# A fitted model's guesses for materials that may not exist (not simulated directly)

According to ML-r2SCAN, YLa3O6 in Ibam, No. 72 has a predicted bandgap of 3.84 eV.
At the ML-r2SCAN level, Sc3Nb3TiSe5 in P4mm shows a bulk modulus K of 92 GPa.
At the ML-r2SCAN level, a-SiO2 with a Cu3Co metal gate (remark: a learned potential made the glass; this method failed a lab check) shows an effective work function of 4.11 eV.
At the ML-r2SCAN level, Li2MoP8 in I4/mmm shows a heat of formation of -0.26 eV/atom.
According to ML-r2SCAN, YBi3Ni7Rh in R3m has a plasma energy of 2.60 eV.
At the ML-HSE06 level, the La2MnFe3Sn2Bi4O18 (001) surface in P-1, No. 2 (from the bulk band edges) shows an ionisation energy of 4.53 eV.
At the ML-r²SCAN+rVV10 level, TiN(001) on ZrO2-ended BaZrO3(001) (cubic perovskite structure) (remark: this method failed a lab check) shows a work of interfacial separation per unit area of 1.40 J/m^2.
According to ML-r2SCAN, Li3Ti7Ir7Cu3Ag3Sb4 in R3 has a bulk modulus K of 160 GPa.